ML estimates

[ML-r2SCAN+rVV10 with HSE06 band edges] monolayer SnO on Ca2N (remark: this method failed a lab check): electron barrier = 1.60 eV
[ML-r2SCAN+rVV10 with HSE06 band edges] Sb(0001)–single-layer h-BN interface (remark: this method failed a lab check): electron barrier = 3.09 eV
[ML-r2SCAN+rVV10 with HSE06 band edges] ZrC(100)–single-layer SnS interface (remark: this method failed a lab check): electron barrier = 1.19 eV
[ML-r2SCAN+rVV10 with HSE06 band edges] monolayer GaS on Td-WTe2 (remark: this method failed a lab check): electron barrier = 1.09 eV